Estimates for ideal, clean interfaces

| Compound | Method | Remark | Result |
|---|---|---|---|
| GaSe(0001) [P6̄m2] covered by Nb₄O₅(201) [P4₂/nmc] | ML-predicted r2SCAN+rVV10 | this method failed a lab check: work of separation | interface separation energy 0.47 J m⁻² |
| P63/mmc BN(0001) on P-3m1 Tm2O2S(0001) | ML-predicted r2SCAN+rVV10 | - | interface separation energy 0.46 J m⁻² |
| SnSe(010) [Cmcm] covered by Ti₂GaN(0001) [P6₃/mmc] | ML-predicted r2SCAN+rVV10 | this method failed a lab check: work of separation | interface separation energy 2.93 J m⁻² |
| ZrO₂(100) [P4₂/nmc] covered by BaSb₂O₆(101̄2) [P3̄1m] | ML-predicted r2SCAN+rVV10 | - | interface separation energy 2 J m⁻² |
| V-ended VB₂(0001) with an Ag(001) overlayer | ML-predicted r2SCAN+rVV10 | this method has passed no lab check, and failed one on pairs that react | work of interfacial separation per unit area 3.18 J m⁻² |
| RbHoSe₂(101̄1) [R3̄m] covered by Na₂Se(111) [Fm3̄m] | ML-predicted r2SCAN+rVV10 | - | interface separation energy 0.33 J m⁻² |
| SrSe(100) [Fm3̄m] covered by ScB₁₂(110) [Fm3̄m] | ML-predicted r2SCAN+rVV10 | this method failed a lab check: work of separation | interface separation energy 1.16 J m⁻² |
| Hf₅Si₃(0001) [P6₃/mcm] covered by Pt₂Te₃(0001) [R3̄m] | ML-predicted r2SCAN+rVV10 | - | interface separation energy 2.09 J m⁻² |
| Pm-3m NiAl(110) on R-3m RbLuS2(10-14) | ML-predicted r2SCAN+rVV10 | this method failed a lab check: work of separation | interface separation energy 0.73 J m⁻² |
| Ca₂Si(100) [Pnma] covered by Bi(011̄2) [R3̄m] | ML-predicted r2SCAN+rVV10 | this method failed a lab check: work of separation | interface separation energy 1.07 J m⁻² |
| CoSi(001) with a Ru(0001) overlayer | ML-predicted r2SCAN+rVV10 | this method has passed no lab check, and failed one on pairs that react | work of interfacial separation per unit area 4.36 J m⁻² |
| InS(100) [Pnnm] covered by WC(101̄0) [P6̄m2] | ML-predicted r2SCAN+rVV10 | this method failed a lab check: work of separation | interface separation energy 0.68 J m⁻² |
| Cmcm BaPd(010) on Fm-3m Au(100) | ML-predicted r2SCAN+rVV10 | - | interface separation energy 1.76 J m⁻² |
| Pm-3m BaNbO3(110) on Fm-3m PtIn2(111) | ML-predicted r2SCAN+rVV10 | - | interface separation energy 0.98 J m⁻² |
| Fm-3m KCl(100) on Fm-3m Ar(111) | ML-predicted r2SCAN+rVV10 | - | interface separation energy 0.07 J m⁻² |
| LaS(100) [Fm3̄m] covered by NbAs(001) [I4₁md] | ML-predicted r2SCAN+rVV10 | - | interface separation energy 2.16 J m⁻² |